Crystal, Theory, Work per unit area to rigidly separate the interface [J m⁻²]
Ga(010)–monolayer α-In2Se3 (octahedral In down) interface, ML-r2SCAN+rVV10, 1.82